Approximate values from a learned model for materials that may not exist.

orthorhombic Tl2GeO3 (space group #62)
functional: ML-r²SCAN
clamped-ion permittivity ε∞ computed with the r2SCAN functional: 5.11

orthorhombic BaHg(CO3)F2 (space group #57)
functional: ML-HSE
high-frequency dielectric constant: 2.85